# Output of a DFT surrogate for possibly hypothetical materials (not calculations)

Ag (001) deposited on Mo-terminated tungsten carbide-type MoC (0001) by ML-r²SCAN+rVV10 (remark: this method failed a lab check) => work of separation 2.91 J/m²
In (101) deposited on bixbyite-type Sc2O3 (110) by ML-r²SCAN+rVV10 (remark: this method failed a lab check) => work of separation 0.71 J/m²
Bi (0001) deposited on FeB-type TiSi (210) by ML-r²SCAN+rVV10 (remark: this method failed a lab check) => work of separation 0.81 J/m²
Ca (001) deposited on anti-anatase-type Mo2N (001) by ML-r²SCAN+rVV10 (remark: this method failed a lab check) => work of separation 1.91 J/m²